A fitted model's guesses for materials that may not exist.

[ML-r2SCAN] hexagonal Cs2RbMg5Be7As9 (space group P63/mmc, no. 194), neutral As vacancy, in the arsenic-rich limit: defect formation energy = 3.86 eV
[ML-r2SCAN] rhombohedral Zr3C (space group R-3c, no. 167), neutral C vacancy, in the carbon-rich limit: defect formation energy = 2.36 eV
[ML-r2SCAN+rVV10] orthorhombic Sr2CaP2 (space group Cmc21, no. 36), neutral P vacancy, in the phosphorus-rich limit: defect formation energy = 3.96 eV
[ML-r2SCAN] orthorhombic Sc5RhCu6 (space group Immm, no. 71), neutral Sc vacancy, in the scandium-rich limit: defect formation energy = 1.95 eV
[ML-r2SCAN] cubic HfPt5 (space group F-43m, no. 216), neutral Hf vacancy, in the hafnium-rich limit: defect formation energy = 5.29 eV
[ML-r2SCAN] LiInSi (space group F-43m), neutral Si vacancy, Si-rich: defect formation energy = 1.79 eV
[ML-r2SCAN] monoclinic Ba2LaAg5S6 (space group C2/m, no. 12), neutral S vacancy, in the sulfur-rich limit: defect formation energy = 2.18 eV
[ML-r2SCAN] U6Fe16Si7 (space group Fm-3m), neutral Si vacancy, Si-rich: defect formation energy = 3.03 eV